Estimated by a model fitted to DFT

[ML-estimated r²SCAN+rVV10] Ir(111) on Y-ended YB2(0001) (aluminium diboride structure) (remark: this method has passed no lab check, and failed one on pairs that react): W_sep = 4.4 J m-2